OsO2(110)–CuAu(101) interface by ML-r²SCAN+rVV10 (remark: this method failed a lab check) -> interface separation energy 1.63 J/m2
Ga5SnBi4As2 (C2/m) by ML-r²SCAN+rVV10 -> estimated bandgap 0.00 eV
BaLa2S4 (Pnma) by ML-r²SCAN -> effective mass of electrons 0.65 m_e
SiSn3Te2W6O18 (Cmcm) by ML-r²SCAN+rVV10 -> effective mass of electrons 1.77 m_e
cubic GeTe(110) with a trigonal MgI2(01-11) overlayer by ML-r²SCAN+rVV10 (remark: this method failed a lab check) -> work of separation per unit area 0.32 J/m2
1L WS2 channel with an Al0.7Hf0.3O1.3 dielectric by ML-r²SCAN with hybrid band edges (remark: a learned potential made the glass; this method failed a lab check) -> electron barrier height 2.00 eV
(0 1 0)-oriented La3Sc3In2Se12 surface (C222) by ML-RPBE -> RPBE ΔE_ads(*H) 0.55 eV
Ag2HfTeO6 (P-31c) by ML-DD-RSH-CAM with spin-orbit coupling -> estimated bandgap 3.76 eV